Compound & Space group & System & Functional & Remark & (0/+1) level relative to the valence band maximum [eV] \\
\hline
Ba1 N2 O2 Si2 & Pbcn & tellurium substitutional on silicon (TeSi) & ML-HSE06 & further charges may be stable & 2.49 \\
magnesium mercury cadmium sulfide Mg$_{2}$HgCdS$_{4}$ & I$\bar{4}$2m & samarium substitutional on mercury (SmHg) & ML-HSE06 & further charges may be stable; 4f levels left out & 2.58 \\
KNb3O8 & Cmcm & I on O's site & ML-r2SCAN with HSE06 band edges & further charges may be stable & 3.62 \\
arsenic(III) selenide (As$_{2}$Se$_{3}$) & P2$_{1}$/c & iodine substitutional on selenium (ISe) & ML-HSE06 & further charges may be stable & 1.30 \\
zinc diarsenide (ZnAs$_{2}$) & P4$_{3}$2$_{1}$2 & sulfur substitutional on arsenic (SAs) & ML-HSE06 & further charges may be stable & 1.22 \\
Cu2 Ga2 S3 Se1 & C2 & magnesium substitutional on copper (MgCu) & ML-HSE06 & further charges may be stable & 1.92 \\
copper titanium tantalum oxide CuTiTaO$_{5}$ & P2$_{1}$/c & vacancy on the oxygen sublattice (VO) & ML-r2SCAN with HSE06 band edges & further charges may be stable & 1.62 \\
yttrium magnesium selenide Y$_{2}$MgSe$_{4}$ & Fd$\bar{3}$m & fluorine substitutional on selenium (FSe) & ML-HSE06 & further charges may be stable & 2.17 \\
mercury beryllium telluride HgBe$_{3}$Te$_{4}$ & P$\bar{4}$3m & tellurium antisite on the mercury site (TeHg) & ML-HSE06 & further charges may be stable & 0.53 \\
IrGeO3 & P-31m & O vacancy & ML-r2SCAN with HSE06 band edges & further charges may be stable & 0.28 \\
silicon dioxide (SiO$_{2}$) & P3$_{2}$21 & aluminum substitutional on silicon (AlSi) & ML-r2SCAN & further charges may be stable & 0.27 \\
Ca2TiSnSi2O10 & P-1 & Pr on Ca's site & ML-r2SCAN with HSE06 band edges & further charges may be stable; 4f levels left out & 3.87 \\
Cd2 Ge1 P4 Sn1 & I$\bar{4}$ & niobium substitutional on tin (NbSn) & ML-r2SCAN with HSE06 band edges & further charges may be stable & 0.62 \\
hafnium zirconium sulfide Hf$_{2}$ZrS$_{6}$ & C2/m & native zirconium interstitial (Zr$_{i}$) & ML-r2SCAN+rVV10 with HSE06 band edges & further charges may be stable & 1.70 \\
magnesium zinc telluride Mg$_{3}$ZnTe$_{4}$ & Pmn2$_{1}$ & cobalt substitutional on magnesium (CoMg) & ML-r2SCAN+rVV10 with HSE06 band edges & further charges may be stable & 0.11 \\